According to ML-r²SCAN+rVV10, In2Te5 [#9] (T = 300 K) has a κ_L,c of 0.71 W m⁻¹ K⁻¹.
According to ML-r²SCAN+rVV10, AlIn3MgSe7 [#173] (T = 300 K) has a κ_L,c of 1.85 W m⁻¹ K⁻¹.
According to ML-r2SCAN meta-GGA, AlBiNb2Ni2 [#122] (T = 300 K) has a κ_L,c of 10.2 W m⁻¹ K⁻¹.
According to ML-r2SCAN meta-GGA, CClN2Pa [#11] (T = 300 K) has a κ_L,c of 3.45 W m⁻¹ K⁻¹.
At the ML-r2SCAN meta-GGA level, As4HfPd4Ti2 [#121] (T = 300 K) shows a κ_L,c of 8.3 W m⁻¹ K⁻¹.
At the ML-r²SCAN+U level, AlAsO4 [#63] (T = 300 K) shows a κ_L,c of 16.0 W m⁻¹ K⁻¹.
At the ML-r2SCAN meta-GGA level, FLaMoO4 [#14] (T = 300 K) shows a κ_L,c of 1.48 W m⁻¹ K⁻¹.
At the ML-r²SCAN+rVV10 level, Sr6PdSe5 [C2/m] (at 300 K) shows a κ_L,c of 6.6 W m⁻¹ K⁻¹.
At the ML-r2SCAN meta-GGA level, Be3O2P6Ru3 [#8] (T = 300 K) shows a κ_L,c of 22.2 W m⁻¹ K⁻¹.
According to ML-r²SCAN+U, BaF6MgV [#66] (T = 300 K) has a κ_L,c of 1.80 W m⁻¹ K⁻¹.
According to ML-r²SCAN+rVV10, AlPdSe2 [#121] (T = 300 K) has a κ_L,c of 1.62 W m⁻¹ K⁻¹.
According to ML-r2SCAN meta-GGA, GeSr2 [#62] (T = 300 K) has a κ_L,c of 1.10 W m⁻¹ K⁻¹.
According to ML-r²SCAN+rVV10, HgIn2Se4 [I-4] (at 300 K) has a κ_L,c of 1.61 W m⁻¹ K⁻¹.
At the ML-r²SCAN+rVV10 level, S3ScY [#14] (T = 300 K) shows a κ_L,c of 1.99 W m⁻¹ K⁻¹.
At the ML-r²SCAN+rVV10 level, CaCd3Sn4As8 [Cmce] (at 300 K) shows a κ_L,c of 1.21 W m⁻¹ K⁻¹.
According to ML-r2SCAN meta-GGA, CsPt2Te3 [#166] (T = 300 K) has a κ_L,c of 0.58 W m⁻¹ K⁻¹.
According to ML-r2SCAN meta-GGA, SnGe2S3 [Pmn21] (at 300 K) has a κ_L,c of 1.50 W m⁻¹ K⁻¹.
At the ML-r²SCAN+rVV10 level, AgGaHgNb2S8 [#8] (T = 300 K) shows a κ_L,c of 0.69 W m⁻¹ K⁻¹.
At the ML-r²SCAN+rVV10 level, Mg2Se5 [#87] (T = 300 K) shows a κ_L,c of 3.21 W m⁻¹ K⁻¹.
At the ML-r²SCAN+rVV10 level, Br4I2PdRb2 [#139] (T = 300 K) shows a κ_L,c of 0.50 W m⁻¹ K⁻¹.
At the ML-r2SCAN meta-GGA level, BaO3Te [#14] (T = 300 K) shows a κ_L,c of 1.22 W m⁻¹ K⁻¹.
According to ML-r2SCAN meta-GGA, CdF4Mg [#88] (T = 300 K) has a κ_L,c of 2.24 W m⁻¹ K⁻¹.
According to ML-r2SCAN meta-GGA, Sc3AsSe6 [P-1] (at 300 K) has a κ_L,c of 1.32 W m⁻¹ K⁻¹.
According to ML-r2SCAN meta-GGA, B2GaInO3S3 [#10] (T = 300 K) has a κ_L,c of 2.07 W m⁻¹ K⁻¹.